formula	symmetry	system	theory	result
Ho2MgSn2	#127	(310)-oriented surface	ML-GGA-PBEsol	work function φ 3.88 eV
Ba4CaSr11O16	Pm	-	ML-r2SCANh	E_form -2.90 eV/atom